Learned estimates of DFT results for known or invented materials (not first-principles results)

| crystal | space group | system | theory | result |
|---|---|---|---|---|
| tetragonal BaO₂(001)/cubic Mg₃NF₃(100) interface | - | - | ML-r²SCAN+rVV10 with HSE06 band edges | conduction band lineup (BaO₂ measured from Mg₃NF₃) -1.68 eV |
| AuSnGeTe3 | P21/m | - | ML-r²SCAN+rVV10 | N(EF) 0.360 per eV per atom |
| Cu₂Au₄Ga₅ | Fmmm | - | ML-DFT-r2SCAN | DOS(EF) (with SOC) 0.268 per eV per atom |
| NbCo₃ | Imm2 | - | ML-DFT-r2SCAN | universal elastic anisotropy index 0.47 |
| lithium metavanadate (LiVO₃) | Pnma | - | ML-DD-r²SCANH | DD-r2SCANH minimum direct gap minus fundamental gap 0.035 eV |
| thallous chlorate (TlClO₃) | R3m | - | ML-DFT-r2SCAN | valence band DOS mass 6.1 m_0 |
| Mg₁₄ZnAs | Amm2 | - | ML-DFT-r2SCAN | cohesive energy of the solid 1.82 eV atom⁻¹ |
| CuCaTi₂O₆ | Amm2 | 300 K | ML-DFT-r2SCAN | ρc_v 2.83 MJ/(m³ K) |
| Ca₂ZrPd₉ | P4/mmm | - | ML-DFT-r2SCAN | C_abs/V of a small sphere in water (700–1350 nm) 5.35 μm²/μm³ |
| Ca₄Mg₄ZnBi₄Pd₇ | P4/mmm | - | ML-DFT-r2SCAN | C_abs/V of a small sphere in water (400–700 nm) 22.1 μm²/μm³ |
| SiMnV₂O₈ | P3̄ | - | ML-r²SCAN+U shifted to the HSE06 gap | estimated onset–gap separation (E_onset − E_gap) 0.045 eV |
| TaBO4 | P2/c | - | ML-r²SCAN+U shifted to the HSE06 gap | reciprocal dispersive power 40.2 |
| BaSnSb2 | P4/nmm | - | ML-DFT-r2SCAN | Poisson's ratio 0.311 |
| Zr₂Sc₃₅Sb₂₁S₁₀ | Imma | - | ML-DFT-r2SCAN | Young's modulus 121 GPa |
| H27C21N5O7 | C2 | - | ML-DFT-HSE06 | estimated smallest direct gap 3.67 eV |
| Sc₄In₂O₉ | P2₁/c | - | ML-DFT-r2SCAN | crystal density 5.07 g/cm^3 |